Surrogate-model predictions

Formula	Symmetry	System	Functional	Remark	Result
sapphire (alumina)	-	carbon-lithium pair (CAl–LiAl)	ML-predicted hybrid DFT (HSE06)	-	binding energy Eb for C_Al¹⁺ + Li_Al²⁻ → (C_Al-Li_Al)¹⁻ (positive = bound) 1.63 eV
HfZrO4	Pc	Li on Zr's site next to interstitial O, an ordered alloy	ML-estimated hybrid DFT (HSE06)	-	binding energy Eb for Li_Zr⁰ + Oᵢ⁰ → (Li_Zr-Oᵢ)⁰ (positive = bound) 1.77 eV
beta-gallium oxide	C2/m, No. 12	hafnium substituting for gallium neighboring vanadium in an interstitial position	surrogate hybrid DFT (HSE06)	shallow levels aren't counted	(2+/1+) level relative to the valence band maximum 3.48 eV
hafnium oxide (HfO₂)	Pca2₁, No. 29	lutetium-nickel pair (Lu_Hf–Niᵢ)	ML-hybrid DFT (HSE06)	-	binding energy Eb for Lu_Hf¹⁻ + Niᵢ⁴⁺ → (Lu_Hf-Niᵢ)³⁺ (positive = bound) 0.97 eV
aluminum nitride (AlN)	-	lutetium-silicon pair (LuAl–SiN)	surrogate hybrid DFT (HSE06)	shallow levels aren't counted	(2+/1+) level's depth below the conduction band minimum 4.05 eV
monoclinic ZrO2	P21/c	Ta on Zr's site next to interstitial Cr	ML-predicted hybrid DFT (HSE06)	-	binding energy Eb for EF at midgap (positive = bound) -0.18 eV
silicon (Si)	-	tantalum-silicon pair (Ta_Si–Siᵢ)	ML-hybrid DFT (HSE06)	-	binding energy Eb for Ta_Si⁰ + Siᵢ⁰ → (Ta_Si-Siᵢ)⁰ (positive = bound) 1.4 eV
zinc telluride (ZnTe)	-	diffusion of the Nb_Zn-V_Zn complex, +1 charge state	surrogate DFT (r2SCAN)	-	migration barrier 1.59 eV
rutile SnO2	P42/mnm	Ca on Sn's site next to Si on Sn's site	ML-hybrid DFT (HSE06)	shallow levels aren't counted	(1−/2−) level relative to the valence band maximum 1.64 eV
bulk 2H-molybdenum disulfide	-	silver hopping between interstitial positions, +2 charge state	ML-estimated DFT (r2SCAN)	-	migration barrier 0.73 eV
zinc-blende GeSi	F4̄3m, No. 216	gallium-sulfur pair (GaSi–SGe), atomically ordered alloy	ML-estimated hybrid DFT (HSE06)	-	binding energy Eb for Ga_Si¹⁻ + S_Ge¹⁺ → (Ga_Si-S_Ge)⁰ (positive = bound) 0.86 eV
h-boron nitride	P6₃/mmc, No. 194	carbon-iron pair (Cᵢ–Feᵢ)	ML-estimated hybrid DFT (HSE06)	-	binding energy Eb for Cᵢ⁰ + Feᵢ⁰ → (Cᵢ-Feᵢ)⁰ (positive = bound) 3.19 eV
rutile GeO2	P42/mnm	P on Ge's site next to interstitial K	surrogate hybrid DFT (HSE06)	-	binding energy Eb for neutral pair from neutral constituents (positive = bound) 1.11 eV
zinc oxide (ZnO)	-	beryllium-fluorine pair (BeZn–FO)	ML-estimated hybrid DFT (HSE06)	-	binding energy Eb for EF at the CBM (positive = bound) 0.21 eV
4H-silicon carbide	-	tantalum hopping between interstitial positions, +5 charge state	estimated hybrid DFT (HSE06)	-	migration barrier 2.08 eV
diamond (carbon)	-	silicon-tin pair (SiC–SnC)	estimated hybrid DFT (HSE06)	shallow levels aren't counted	(1+/0) level's depth below the conduction band minimum 4.12 eV